barium molybdate (P2/c, #13) by ML-r2SCAN+U+rVV10, with HSE06's ε∞ => total (electronic + ionic) dielectric constant 10.8
carbon in cobalt at 500 K by ML-r²SCAN => ΔG_seg (bulk → GB) -0.68 eV
TaB2 on InAlP2(110) by ML-r2SCAN with HSE06 band edges (remark: this method failed a lab check) => Schottky barrier height for electrons 0.89 eV
Sr3InGa3 (C2/m, #12), (312) facet by ML-RPBE => E_ads of CO (RPBE) -0.69 eV